Values estimated by a neural network for known or invented materials:

When amorphous Zr₀.₇₅Mg₀.₂₅O₁.₇₅ is calculated with ML-r2SCAN+rVV10 (remark: a learned potential made the glass), the formation energy relative to the pure elements is -3.53 eV per atom.

When amorphous Zr₀.₈₄Na₀.₁₆O₁.₇₆ is calculated with ML-r2SCAN+rVV10 (remark: a learned potential made the glass), the formation energy relative to the pure elements is -3.53 eV per atom.

We ran ML-r2SCAN+rVV10 on amorphous W₀.₆₁B₀.₃₃Ca₀.₀₆O₂.₃₈₅ (remark: a learned potential made the glass) and found that its formation energy relative to the pure elements is -2.34 eV per atom.

We ran ML-DFT-r2SCAN on amorphous Al₈B₁₀Co₆₇Ta₁₅ (remark: a learned potential made the glass) and found that its formation energy relative to the pure elements is -0.03 eV per atom.

When amorphous La47Ti23Ge20Si10 oxide is calculated with ML-r2SCAN+rVV10 (remark: a learned potential made the glass), the formation energy relative to the pure elements is -3.22 eV per atom.

When amorphous Sn₀.₈₇In₀.₀₇Zn₀.₀₆O₁.₉ is calculated with ML-r2SCAN+rVV10 (remark: a learned potential made the glass), the formation energy relative to the pure elements is -1.73 eV per atom.

When amorphous Si₀.₇₉Li₀.₁₂Ga₀.₀₉O₁.₇₇₅ is calculated with ML-r2SCAN+rVV10 (remark: a learned potential made the glass), the formation energy relative to the pure elements is -2.85 eV per atom.

When amorphous Cu₁₅Ni₄₃P₁₁Si₃₁ is calculated with ML-DFT-r2SCAN (remark: a learned potential made the glass), the formation energy relative to the pure elements is -0.27 eV per atom.

We ran ML-r2SCAN+rVV10 on amorphous Sn75Mo25 oxide (remark: a learned potential made the glass) and found that its formation energy relative to the pure elements is -1.87 eV per atom.

We ran ML-r2SCAN+rVV10 on amorphous Se₂₄Sn₁₄Te₆₂ (remark: a learned potential made the glass) and found that its formation energy relative to the pure elements is 0.00 eV per atom.

When amorphous Ti₆₉W₂₅Zr₆ is calculated with ML-DFT-r2SCAN (remark: a learned potential made the glass), the formation energy relative to the pure elements is 0.18 eV per atom.

We ran ML-r2SCAN+rVV10 on amorphous Fe₅Se₉₅ (remark: a learned potential made the glass) and found that its formation energy relative to the pure elements is 0.03 eV per atom.

We ran ML-r2SCAN+rVV10 on amorphous La₀.₇₃Si₀.₁₆Hf₀.₁₁O₁.₆₃₅ (remark: a learned potential made the glass) and found that its formation energy relative to the pure elements is -3.65 eV per atom.

We ran ML-r2SCAN+rVV10 on amorphous Hf₀.₆₆Al₀.₁₅Zr₀.₁₂In₀.₀₇O₁.₈₉ (remark: a learned potential made the glass) and found that its formation energy relative to the pure elements is -3.54 eV per atom.

When amorphous B–N–H (71 at.% B, 17 at.% N and 12 at.% H, mass density 2.889 g cm⁻³) is calculated with ML-r2SCAN+rVV10 (remark: a learned potential made the glass), the formation energy relative to the pure elements is -0.07 eV per atom.

We ran ML-r2SCAN+rVV10 on amorphous H₂₅O₄Y₇₁ (mass density 2.094 g cm⁻³) (remark: a learned potential made the glass) and found that its formation energy relative to the pure elements is -0.48 eV per atom.

When amorphous As58Si17Se25 is calculated with ML-r2SCAN+rVV10 (remark: a learned potential made the glass), the formation energy relative to the pure elements is -0.05 eV per atom.

When amorphous LaAlHfSiOxNy (La:Al:Hf:Si = 67:15:11:7, O:N = 89:11) is calculated with ML-r2SCAN+rVV10 (remark: a learned potential made the glass), the formation energy relative to the pure elements is -3.38 eV per atom.

When amorphous Bi40W39Ge14Ni7 oxide is calculated with ML-r2SCAN+rVV10 (remark: a learned potential made the glass), the formation energy relative to the pure elements is -1.89 eV per atom.

We ran ML-r2SCAN+rVV10 on amorphous C–H (58 at.% C and 42 at.% H, mass density 2.624 g cm⁻³) (remark: a learned potential made the glass) and found that its formation energy relative to the pure elements is 0.28 eV per atom.

We ran ML-r2SCAN+rVV10 on amorphous C₁₂H₃La₆₄N₂₁ (mass density 2.353 g cm⁻³) (remark: a learned potential made the glass) and found that its formation energy relative to the pure elements is -0.58 eV per atom.

When amorphous Hf54Sb46 oxide is calculated with ML-r2SCAN+rVV10 (remark: a learned potential made the glass), the formation energy relative to the pure elements is -2.65 eV per atom.

We ran ML-r2SCAN+rVV10 on amorphous HfAlOxNy (Hf:Al = 80:20, O:N = 57:43) (remark: a learned potential made the glass) and found that its formation energy relative to the pure elements is -2.74 eV per atom.

We ran ML-r2SCAN+rVV10 on amorphous Te₀.₇₂Al₀.₂₁Ge₀.₀₄Sr₀.₀₃O₁.₈₆₅ (remark: a learned potential made the glass) and found that its formation energy relative to the pure elements is -1.55 eV per atom.